Surrogate-model predictions

We ran ML-HSE06 on a complex of a Ti atom occupying a Hf site and substitutional W on the Hf sublattice in monoclinic HfO2 (remark: shallow levels aren't counted) and found that its (0/-1) level measured from the valence band maximum is 3.81 eV.